Estimates, from a fitted model

# ML-estimated mean atomic volume [Å³]
NaHoTi2O6: 11.2
Rb5Zn2P3C5N2O12: 16.1
Rb2In2Bi2O7: 17.5
AsNCl2: 24
SrRh2O4: 11.6
BaSn2P3O12: 13.6
InH5Se2O8: 11.4
B4IrRu4: 10.4
Co3Pb: 13.5
RbSnS2: 27
Cs2CoV2O6Cl2: 20
Bi0.28Y0.72VO4: 13.5
CuC2N4H3Se: 12.0
NaICl2O2: 21
C15ICl6: 17.9
NaYP4SeO14: 13.7
Si5Pd6: 14.4
cubic KVMo (Fd-3m, cubic): 25
monoclinic TbH6S2NO9 (P2_1/c, monoclinic): 10.2
Tb2InP1.14Ge0.86: 23
monoclinic FeAgF5 (C2/c, monoclinic): 13.7
SnCoSe2: 21
MnGeBO4: 10.6
Ca0.9Ba0.1O: 14.7
GeH2AlO: 14.0
Li2P6RuW2O22: 12.8
NaK4Se3: 32
AlGeTe: 27
VEr3S8: 19.6
B10Ca2Ni: 9.8
TiIn2: 21
hexagonal Sr3LuB3S9 (P6_3cm, hexagonal): 22